All values below are estimates from a machine-learned model of what the named method would give, not calculations or measurements. Some random noise has been added.

The surrogate HSE06 binding energy for interstitial S adjacent to one Mn atom in an interstitial position in Ge (Fd-3m) (remark: all defects neutral) is 1.30 eV.
For a pair of adjacent defects in germanium comprising one Cu atom in an interstitial position and the Li interstitial, we find the surrogate HSE06 pairing energy (isolated neutral defects minus neutral pair, positive if bound) to be 0.8 eV.
When the first-neighbour pair formed by Fe occupying one Zn site and a single Ag atom replacing Zn in ZnS (F-43m) is treated with surrogate HSE06, the neutral-state binding energy is 3.2 eV.
Note that the surrogate r2SCAN bulk-to-interface transfer energy (dopant energy at the best interface site minus that in the semiconductor) for the Ag (fcc)/Ge(110) heterointerface hosting the P_Ge substitutional defect (remark: an idealized interface) is -0.9 eV.
Question: For MoSi-ended A15-type Mo3Si(001) coated with Cu(111), with 1/4 ML of Cl at the boundary (remark: not checked against measurements), what is the relaxed interfacial work of separation in surrogate r2SCAN? Answer: 0.2 J/m².
For the nearest-neighbour pair of the Cu interstitial and the Al-on-Si substitution in SiGe (F-43m), we find the surrogate HSE06 neutral complex binding energy to be 1.3 eV.
What does surrogate HSE06 give for the incremental interstitial binding energy of a complex of one vacancy and two Bi on adjoining lattice sites in Si after capturing a single Zn interstitial (remark: all defects neutral)? about 3.8 eV.
Next is the Sc3Si5 (AlB2 type with ordered vacancies)/Si(001) interface with the Sn_Si substitutional defect (remark: an idealized interface), where surrogate r2SCAN puts the interfacial segregation energy (energy at the preferred interface site, taking the semiconductor interior as zero) at about -0.7 eV.
In the case of a pair of adjacent defects in WSe2 (P63/mmc) comprising interstitial Sc and the Br_Se substitutional defect, the pair binding energy (energy of the isolated neutral defects minus that of the neutral pair) from surrogate HSE06 is about 0.3 eV.
